Machine-learning estimates, not calculations

Pm-3n V3Si(100) on Fm-3m Cs2PbCl6(100) | estimated r2SCAN+rVV10 (remark: this method failed a lab check: work of separation) | work per unit area to separate the interface into two free surfaces: 0.76 J/m2